formula; space group; case; theory; remark; result
P42/n Hf3Ge(110) on I4/mmm Sm2O2Te(103); -; -; ML-r2SCAN+rVV10 with HSE06 band edges; "this method failed a lab check; 4f levels left out"; Schottky barrier to the conduction band 0.30 eV
a-Zn0.62Sn0.32Nb0.06O1.41; -; -; ML-r2SCAN+rVV10; a learned potential made the glass; energy of formation from the elements -1.75 eV atom⁻¹
BaTm2S4; I4/mmm; -; ML-hybrid DFT (HSE06); 4f levels left out; estimated band gap Eg 1.77 eV
trigonal Sr6Zn2HgMo3Se14; P3, no. 143; -; ML-DFT (r2SCAN); -; r2SCAN electronic dielectric constant 8.01
amorphous Mg19Sb17Se64; -; -; ML-hybrid DFT (HSE06); a learned potential made the glass; estimated electronic gap not counting tail states 2.05 eV
orthorhombic In2WO6; Pca21, no. 29; In and W on each other's sites, charge: 0; ML-DFT (r2SCAN); -; close anti-site pair energy 2.01 eV
triclinic Ca3Cu2O2F10; P-1, no. 2; -; ML-hybrid DFT (HSE06); -; estimated band gap Eg 1.95 eV
hexagonal Ta3S4; P63/m, no. 176; -; ML-DFT (r2SCAN); without LO-TO splitting; maximum zone-center phonon frequency (no LO-TO splitting) 398 cm-1
ZnS (110) covered by Re3B; -; -; ML-DFT (r2SCAN); -; interface energy E_int 2.08 J m-2
monoclinic Na3MoN3; C2/m, no. 12; -; ML-hybrid DFT (HSE06); -; estimated band gap Eg 2.49 eV
CsGaS2; C2/c; -; ML-r2SCANh; -; formation energy -1.29 eV atom⁻¹
monoclinic Pd5Au7; P2/m, no. 10; -; ML-DFT (r2SCAN); -; electron-phonon resistivity at 300 K 4.60 μΩ cm
amorphous As26Sb26Si13S30Te5; -; -; an ML model of a learned potential; -; mass per unit volume 4.01 g/cc
In7Re3TeP4Se5; Fmm2; -; ML-r2SCAN+rVV10; -; formation energy -0.36 eV atom⁻¹
Fe (110) bonded to MgSiN2 (100); -; -; ML-r2SCAN+rVV10; this method failed a lab check; work of separation (WoS) 2.59 J m-2
Sc2Si2S7; P21/c; -; ML-r2SCAN and r2SCAN+rVV10; -; εs 10.6